Machine-learning estimates, not calculations

| Formula | Method | Remark | W_sep [J/m²] |
|---|---|---|---|
| Hf5Ge3(10-10) on a SrTiN2(001) substrate | ML-predicted r2SCAN+rVV10 | this method failed a lab check: work of separation | 1.97 |
| RbLaSe2(0001) on a NaYS2(0001) substrate | ML-predicted r2SCAN+rVV10 | - | 0.79 |
| TiS2(0001) on a BaH2(001) substrate | ML-predicted r2SCAN+rVV10 | - | 0.59 |
| Sc2C(0001) on a Li2S(111) substrate | ML-predicted r2SCAN+rVV10 | this method failed a lab check: work of separation | 0.69 |
| Hf2Ge(101) on a BPO4(100) substrate | ML-predicted r2SCAN+rVV10 | this method failed a lab check: work of separation | 0.75 |
| P63/mmc Ti2AlC(0001) on Fd-3m LaNi2(111) | ML-predicted r2SCAN+rVV10 | - | 2.91 |
| NbB2(10-11) on a Th(110) substrate | ML-predicted r2SCAN+rVV10 | - | 3 |
| Li2CN2(101) on a RbSmO2(0001) substrate | ML-predicted r2SCAN+rVV10 | - | 0.14 |
| Pm-3m LuPd(110) on Pm-3m HoHg(110) | ML-predicted r2SCAN+rVV10 | - | 2.2 |
| AlTi4N3(0001) on a NiSb2(110) substrate | ML-predicted r2SCAN+rVV10 | - | 3.95 |
| bcc W(110) on an OsSb2(110) substrate | ML-predicted r2SCAN+rVV10 | this method failed a lab check: work of separation | 2.75 |
| P4/mmm NbRu(101) on P42/mnm MgF2(100) | ML-predicted r2SCAN+rVV10 | this method failed a lab check: work of separation | 1.46 |